GaBiO2(11-1) [P2_1/c] / ML-r2SCAN+rVV10 / surface energy: 0.7 J/m²
ZrCu2TeSeS [C2/m] / ML-DFT-HSE06 / estimated band gap: 0.6 eV
W2Pd3In3V14O41 [P-1] / ML-DFT-r2SCAN / shear modulus: 64 GPa
W12Mn11BaO48 [C2] / ML-r2SCANh / formation energy: -2.3 eV per atom
TaTiBaKO6 [R3m] / ML-DFT-r2SCAN / electron effective mass: 0.9 electron masses
Nb5LiK4O15 [Pm], Ba_Li center, in the growth environment that most promotes this defect / ML-r2SCAN with HSE06 band edges (remark: further charges may be stable) / formation energy with Fermi level in mid gap: -0.3 eV
Al0.125Ga0.875As0.875Sb0.125/In0.25Al0.1875Ga0.5625As0.5Sb0.5 on In0.75Al0.25As(001) / ML-HSE06+SOC (remark: this method failed a lab check) / hole barrier from the first layer into the second: 0.0 eV
ScPd3 on top of InP(110) / ML-r2SCAN with HSE06 band edges (remark: this method failed a lab check) / electron barrier: 0.3 eV
In2Mg3NaSbSe5(001) [P-1] / ML-r2SCAN+rVV10 / surface energy: 0.4 J/m²
amorphous Si54Ba35Co11 oxide / ML-r2SCAN+rVV10 (remark: a learned potential made the glass) / density: 4.0 g/cm³
a-GaLuO3/GaN / ML-r2SCAN with hybrid band edges (remark: a learned potential made the glass; this method failed a lab check) / electron barrier: 0.9 eV
Re8Co21Fe3Al32 [P-3m1] / ML-DFT-r2SCAN / plasma frequency: 2.6 eV
AgZr6O [Cmcm] / ML-DFT-PBEsol / phonon-limited resistivity at 300 K: 72 μΩ cm
V5Cr5La9CaO30 [P1] / ML-r2SCAN+U / electron effective mass: 9 electron masses
Co3Er2Si5(11-1) [C2/c] / ML-DFT-r2SCAN / adsorption energy of F by r2SCAN: -2.1 eV
Zr2TiIr3BiSb2 [I-4m2] / ML-DFT-r2SCAN / formation energy: -0.9 eV per atom